Approximate values: calculated results with some random noise added.

For reference, the approximate r2SCAN migration barrier (in all three dimensions) for Co hopping between interstitial positions in bixbyite yttrium sesquioxide (Ia-3, singly positive, unpaired electrons: 2) is about 1.06 eV.
Question: For F hopping between interstitial positions in monoclinic zirconium(IV) oxide (P2$_1$/c, singly negative) (remark: The lowest form's or the saddle's largest moves, in the smaller cell and then in HSE06, add up to over 0.8 Å, so HSE06's value is less sure), what is the migration barrier (within the (1 0 0) plane) in approximate r2SCAN? Answer: about 1.3 eV.
Entry for diffusion of the La$_{Sc}$-V$_{Sc}$ complex in bixbyite scandium sesquioxide (Ia-3, triply negative): approximate HSE06 migration barrier (in all three dimensions) = 2.60 eV.
The value we adopt for the approximate HSE06 migration barrier (in all three dimensions) of diffusion of the C$_{O}$-V$_{O}$ complex in rutile germanium(IV) oxide (P4$_2$/mnm, net charge 0, unpaired electrons: 2) (remark: In HSE06 the form with 0 unpaired electrons is 0.08 eV lower, and its own barrier is 2.84 eV) is about 2.77 eV.
The short answer is that the approximate HSE06 migration barrier (within the (0 0 1) plane) for Ag hopping between interstitial positions in bulk 2H-moly disulfide (P6$_3$/mmc, singly positive) is about 0.28 eV.
With approximate HSE06, the migration barrier (in all three dimensions) for diffusion of the N$_{Si}$-V$_{Si}$ complex in 3C-carborundum (F-43m, singly positive, unpaired electrons: 2) (remark: In r2SCAN a form with the empty site further from the guest, or the host further rearranged, lies up to 0.4 eV below the lowest compact form; In r2SCAN the search met a form with two or more host atoms on other elements' sites, 6.0 eV under the path's top; The r2SCAN search in 128 sites also met a path whose top is at only about 4.5 eV) is 5.24 eV.
Method: approximate HSE06; property: migration barrier (in all three dimensions); structure: Ga migration by the interstitial mechanism in CaF2 (Fm-3m, fluorite-type, charge +1); value: about 1.36 eV.
As for Cl hopping between interstitial positions in rhombohedral lithium metatantalate (R3c, singly negative) (remark: In r2SCAN another form that isn't compact lies up to 0.3 eV below the one that the barrier counts from), the migration barrier (in all three dimensions) with approximate HSE06 comes out at about 0.93 eV.
Applied to diffusion of the W$_{Ti}$-V$_{Ti}$ complex in anatase titanium(IV) oxide (I4$_1$/amd, doubly negative), approximate HSE06 gives the migration barrier (along [1 0 0]) as about 2.88 eV.
With the approximate HSE06 functional, the migration barrier (along [0 1 0]) for Cr hopping between interstitial positions in θ-aluminum(III) oxide (C2/m, triply positive, unpaired electrons: 3) (remark: r2SCAN's barrier changed by +0.47 eV from the smaller supercell to the larger, so it may not be converged in the cell's size; In r2SCAN a form with the displaced host atom further from the guest, or the host further rearranged, lies up to 0.2 eV below the lowest compact form) works out to 1.79 eV.
